compound & symmetry & system & functional & remark & result \\
\hline
AgBiCl5Rb & C2/c & (110) slab & ML-DFT-r2SCAN & - & ionization potential 6.50 eV \\
ordered Y2CSe0.5S0.5 & P-6m2 & neutral Y-site vacancy (V_Y), Y-rich & ML-DFT-r2SCAN & - & formation energy 5.96 eV \\
GaGe2SSe & P21/c & temperature: 300 & ML-DFT-r2SCAN & - & κL (avg., isotopically pure, 300 K, r2SCAN-BTE) 8.9 W m⁻¹ K⁻¹ \\
YOF & R-3m & (0001) surface, from the bulk band edges & ML-DFT-HSE06 & - & ionization potential 7.57 eV \\
Fe3Al (100) grown on rhombohedral CuAlO2 (01-12) & - & - & ML-r2SCAN+rVV10 & this method failed a lab check & work of separation 1.70 J m-2 \\
GaN (000-1)/TaB2 interface & - & - & ML-r2SCAN with HSE06 band edges & this method failed a lab check & electron Schottky barrier 0.92 eV \\
K2ZnSn3GeBr12 & P-3m1 & - & ML-r2SCAN+rVV10 & - & incompressibility 17.0 GPa \\
As16F7Pd & P1 & - & ML-r2SCAN+rVV10 & - & estimated band gap 0.15 eV \\
Au9Ge3Mg8Mo4Sr6 & Pmm2 & - & ML-DFT-r2SCAN & - & estimated band gap 0.00 eV \\
Ir2Sn3 & P63/mmc & - & ML-DFT-r2SCAN & - & room-temperature resistivity 19.0 micro-ohm cm \\
CGa2Ge6Sr8Ta2 & Pmm2 & (001) slab & ML-DFT-PBEsol & - & surface energy per unit area 0.39 J m-2 \\
SrAl3W4O16 & Cmmm & - & ML-r2SCAN+U & - & shear modulus G 119 GPa \\
AgBeCdIn4Li3S8Se2 & P1 & - & ML-r2SCANh & - & formation enthalpy -0.98 eV atom⁻¹ \\
BrInO8P2Te & P-1 & - & ML-r2SCAN+U & without LO-TO splitting & highest phonon wavenumber at q = 0 (without LO–TO splitting) 1225 1/cm \\
CoCu2Ga8Hf4Pd & P4/mmm & - & ML-DFT-r2SCAN & - & incompressibility 136 GPa \\
CaInLaO4 & P212121 & - & ML-DFT-r2SCAN & without LO-TO splitting & highest phonon wavenumber at q = 0 (without LO–TO splitting) 616 1/cm \\
In0.1875Ga0.8125As0.25Sb0.75/In0.1875Al0.8125As0.125Sb0.875 on GaSb(001) & - & - & ML-HSE06 + spin-orbit coupling & this method failed a lab check & conduction band step from the first layer to the second layer 0.81 eV \\
amorphous Si41Zr25Ti18Al16 oxide & - & - & ML-r2SCAN+rVV10 & a learned potential made the glass & ΔEf -3.21 eV atom⁻¹ \\
Al12Ni8Rh7 & Cmmm & - & ML-DFT-r2SCAN & - & estimated band gap 0.00 eV \\
Ta (110)/GeS monolayer junction & - & - & ML-r2SCAN+rVV10 & - & Wad (unrelaxed) 5.05 J m-2 \\
CdGeLi2S4 & I-42m & (001) slab, from the bulk band edges & ML-r2SCAN+rVV10 & - & ionization potential 5.38 eV \\
Zn (0001)/ZrS3 monolayer junction & - & - & ML-r2SCAN+rVV10 with HSE06 band edges & this method failed a lab check & electron Schottky barrier 0.09 eV \\
Rh & Fm-3m & dilute limit of Si doping & ML-DFT-r2SCAN & - & heat of solution ΔH_sol from the pure element -1.57 eV \\
Al3CaClO9Re & P-1 & - & ML-r2SCANh & - & electronic contribution to the dielectric constant 3.35 \\